Output of a DFT surrogate (not first-principles results):

ML-r2SCAN meta-GGA run on CdSe (P-3c1) finished: ion-clamped dielectric constant (r²SCAN) = 7.51
ML-r2SCAN+U and HSE06 run on NiSeO4 (Cmcm) finished: electronic dielectric constant = 3.35
ML-HSE06 hybrid DFT run on tetragonal MgRbSb (P4/nmm) finished: electronic dielectric constant = 6.56
ML-r2SCAN and r2SCAN+rVV10 run on orthorhombic InMnScTe₃ (Cmcm) finished: electronic dielectric constant = 11.6
ML-r2SCAN meta-GGA run on BeGe2SnN4 (I-4) finished: ion-clamped dielectric constant (r²SCAN) = 6.88
ML-r2SCAN meta-GGA run on orthorhombic B₃Ba₄KO₉ (Pmn2₁) finished: electronic dielectric constant = 3.09
ML-r2SCAN meta-GGA run on Ba2TiO4 (I4/mmm) finished: electronic dielectric constant = 4.81
ML-r2SCAN and r2SCAN+rVV10 run on monoclinic NiPrSbSe₄ (C2/m) finished: electronic dielectric constant = 12.6